# Properties predicted by machine learning for known or invented materials

When ZrSe3 monolayer/Tl(10-10) is calculated with ML-r²SCAN+rVV10 with HSE06 band edges (remark: this method failed a lab check), the Schottky barrier to the conduction band is 0.38 eV. We ran ML-DFT (r2SCAN) on Ga2CN3 (space group R-3c, #167) and found that its electronic contribution to the dielectric constant from r2SCAN is 5.14. When Ti2Na3RbF12 (space group P-4m2, #115) is calculated with ML-r²SCAN+U, the mh* is 15.6 m_0. We ran ML-r²SCAN with hybrid band edges on amorphous B0.6Ta0.4O1.9 on Ge (remark: a learned potential made the glass; this method failed a lab check) and found that its electron tunneling barrier is 2.13 eV.